Y2TiTe4 in No. 12 by ML-GGA-PBEsol → intrinsic resistivity at 300 K 113 μΩ·cm
Ge(001) with a ScNiSi overlayer by ML-r2SCAN with HSE06 band edges (remark: this method failed a lab check) → n-type Schottky barrier height 0.4 eV